# ML estimates for real and hypothetical materials (not first-principles results)

When tetragonal YMgSi [I4/mmm] is calculated with ML-r²SCAN, the resistivity at 300 K is 32 μΩ cm.
When monoclinic InAsSe₃ [Cc] is calculated with ML-r²SCAN (remark: without LO-TO splitting), the top optical phonon is 267 cm⁻¹.